Ti₃Mo₂Rh [P4/mmm, no. 123] | ML-DFT-r2SCAN | density of states at the Fermi level 1.00 per eV per atom
W₂TeSe₃ [Pm, no. 6], at 300 K | ML-r²SCAN+rVV10 | percentage of κ_lat carried by phonon coherences 0.2